ML-DFT (r2SCAN) predicts that Li2SrPbV2O8 [No. 81] has a shear modulus of 33.2 GPa.
ML-DFT (r2SCAN) gives amorphous Hf68Nb32 oxide (remark: a learned potential made the glass) a static dielectric constant of 20.3.
ML-r²SCAN+rVV10 predicts that Tl4SrTeSe2 [I4/mcm] has a bulk modulus of 32.0 GPa.
ML-r²SCAN+rVV10 gives a neutral Bi vacancy in Bi3CrTe6 [No. 166] (Bi-rich) a formation energy of 1.73 eV.
ML-DFT (r2SCAN) predicts that Y3Ti3Zn3Cd6Ge2 [No. 25] has a formation energy of -0.36 eV/atom.
ML-r²SCAN+rVV10 predicts that In0.47Sn0.34Mg0.12W0.07O1.715 glass (remark: a learned potential made the glass) has a Young's modulus of 111 GPa.
ML-r²SCAN+rVV10 with HSE06 band edges gives the CaCd2Sb2(10-11)/BiS2(10-1) interface a valence offset (film less substrate) of 1.36 eV.
ML-DFT (r2SCAN) predicts that Ca12MnIn12Ge8Ir3 [No. 156] has a plasma frequency of 2.22 eV.
ML-HSE06 on a learned potential's paths predicts that Fe migration by the vacancy mechanism in FeTaO4 [R-3] (charge: 3, path: the easiest) has a migration barrier of 1.78 eV.
ML-r²SCAN+rVV10 predicts that ScZr2Si3AgFe2 [No. 38] has a bulk modulus of 134 GPa.
ML-r²SCAN+rVV10 predicts that a neutral As vacancy in ordered AlP0.5As0.5 [No. 122] (As-rich) has a formation energy of 4.62 eV.
ML-DFT (r2SCAN) gives the (0001) surface of K8Ta6O19 [R-3] an ionization energy of 5.17 eV.
ML-r²SCAN+rVV10 gives Zr0.6Si0.34Hf0.06O2 glass (remark: a learned potential made the glass) a Young's modulus of 108 GPa.
ML-DFT (r2SCAN) gives MoAl8Ru3 [No. 156] an estimated band gap of 0.00 eV.
ML-hybrid DFT (HSE06) gives Ge42Se58 glass (remark: a learned potential made the glass) an estimated gap without tail states of 2.04 eV.
ML-DFT (r2SCAN) gives BaSi(NpO4)2 [No. 87] (at 300 kelvin) an isotopically pure lattice thermal conductivity of 2.95 W/(m K).
ML-DFT (r2SCAN) predicts that Cr at infinite dilution in Th [No. 194] has a heat of solution from its element of 0.79 eV.
ML-DFT (r2SCAN) predicts that the (1 0 -2) surface plane of La2RhPdAu [No. 11] has a surface energy of 0.90 J/m2.
ML-r²SCAN+rVV10 with HSE06 band edges gives the BiAlO3(11-20)/AlInN2(010) [wurtzite (10-10)] interface a valence offset (film less substrate) of -0.88 eV.
ML-DFT (r2SCAN) gives the ScCu/CdTe(001) interface an interface energy of -0.49 J/m².
ML-DFT (r2SCAN) gives the (0 0 1) surface plane of PrScTe2 [No. 59] a work function of 3.17 eV.
ML-DFT (r2SCAN) gives AcZrO2N [No. 33] a shear modulus of 92 GPa.
ML-DFT (r2SCAN) predicts that the (0001) surface plane of Ba2WO5 [No. 166] has an ionization energy of 4.17 eV.
ML-HSE06+SOC gives a Ga0.5In0.5As/Zn0.4375Cd0.0625Mg0.5S0.25Se0.5Te0.25 heterostructure on a (001) AlAs substrate (remark: this method failed a lab check) an electron barrier from the first layer into the second of 0.65 eV.